ML-r²SCAN predicts that BaSrY2Ir (P4/mmm) has a least unscreened plasma energy over polarisations of 2.24 eV.

ML-r²SCAN predicts that YZrV2Sb2 (I4mm) has a least unscreened plasma energy over polarisations of 1.68 eV.